Task: estimate the ML-r²SCAN+rVV10 result for melt-quenched amorphous (SiO₂)₀.₈(HfO₂)₀.₁₇(BaO)₀.₀₃ (remark: a learned potential made the glass).
Answer: density 3.32 g/cm³